Estimates for ideal, clean interfaces

crystal	method	remark	result
hexagonal Ta4AlC3(0001) with a hexagonal PtSb(10-10) overlayer	ML-predicted r²SCAN+rVV10	-	separation work 3 J/m^2
cubic LaMg(111) with a hexagonal MoC(10-10) overlayer	ML-predicted r²SCAN+rVV10	-	separation work 3.2 J/m^2
orthorhombic TiGe2(111) with a hexagonal close-packed Os(10-10) overlayer	ML-predicted r²SCAN+rVV10	-	separation work 4.1 J/m^2
trigonal Se(10-10) with a tetragonal TiH2(101) overlayer	ML-predicted r²SCAN+rVV10	this method failed a lab check: work of separation	separation work 1.3 J/m^2
L12 NbRh3(110) with a tetragonal Mo2B(001) overlayer	ML-predicted r²SCAN+rVV10	-	separation work 5.3 J/m^2
hexagonal LiPd(0001) with a ζ-Fe2N-type V2C(010) overlayer	ML-predicted r²SCAN+rVV10	-	separation work 3.5 J/m^2
Ag(111) in contact with NaTaO3(001)	ML-predicted r²SCAN+rVV10	this method failed a lab check: a work of adhesion's change between two substrates	ideal work of separation (W_sep) 0.6 J/m^2
hexagonal YSi2(11-20) with a tetragonal CuAu(110) overlayer	ML-predicted r²SCAN+rVV10	-	separation work 2.2 J/m^2